According to ML-r2SCAN meta-GGA, a dilute Si impurity in Hf (hafnium metal) (space group P6_3/mmc) has a heat of solution from its element of -0.6 eV.